Machine-learning estimates

Formula  Symmetry  System  Functional  Remark  Result
Ag₂Ga₅Ni₅Pd₃  C2/m  -  ML-r2SCAN meta-GGA  -  bulk modulus B 156 GPa
CrFe₂La₃O₉  I2₁2₁2₁  -  ML-HSE06 hybrid DFT  -  formation energy per atom -2.8 eV per atom
BeNiO₂  I4̄2d  (110) surface plane, from the bulk band edges  ML-r2SCAN meta-GGA  -  ionization potential (IP) 5.7 eV
AlAs0.125P0.875/Al0.4375Ga0.5625As on GaAs(001)  -  -  ML-HSE06 + spin-orbit coupling  this method failed a lab check  valence band step from the second layer to the first layer -0.6 eV
GdPt  Cmcm  (101) surface plane  ML-r2SCAN meta-GGA  -  vacuum work function 3.3 eV
K2TiF8  C2/m  (31-2) surface, from the bulk band edges  ML-r2SCAN meta-GGA  -  ionization potential (IP) 8.9 eV
Fe₃NiRh₄  I4/mmm  -  ML-r2SCAN meta-GGA  -  free-carrier plasma frequency 5.0 eV
crystalline PtTc deposited on HfO₂, with 7 O/nm² at the interface  -  -  ML-r2SCAN meta-GGA  a learned potential made the glass; this method failed a lab check  gate electrode EWF 5.8 eV
junction between In₀.₃₁₂₅Al₀.₆₈₇₅As₀.₀₆₂₅P₀.₉₃₇₅ and GaP, pseudomorphic on InAs(001)  -  -  ML-HSE06 + spin-orbit coupling  this method failed a lab check  valence band step from the second layer to the first layer -0.4 eV
V on SiGe(110)  -  -  ML-r2SCAN with HSE06 band edges  this method failed a lab check  electron Schottky barrier 0.6 eV
Al₂Au₂Ba₃O₅  I2₁3  neutral Vac_O center, O-rich limit  ML-r2SCAN meta-GGA  -  defect formation energy 5.5 eV
junction between Ga₀.₄₃₇₅Al₀.₅₆₂₅P and Mg₀.₉₃₇₅Hg₀.₀₆₂₅S, pseudomorphic on GaAs(001)  -  -  ML-HSE06 + spin-orbit coupling  this method failed a lab check  conduction band step from the first layer to the second layer 0.2 eV
Ge₄Si₆Te₅Y₂₅  Pm  -  ML-r2SCAN meta-GGA  -  bulk modulus B 67 GPa
interface between HfSi and α-Ga₂O₃(0001)  -  -  ML-r2SCAN meta-GGA  -  energy per unit interface area -2.9 J/m^2
Tm on InAlP2(110)  -  -  ML-r2SCAN meta-GGA  -  energy per unit interface area -3.0 J/m^2
Zn(0001)–ML SnS₂ interface  -  -  ML-r2SCAN+rVV10  -  unrelaxed separation energy per unit area 0.5 J/m^2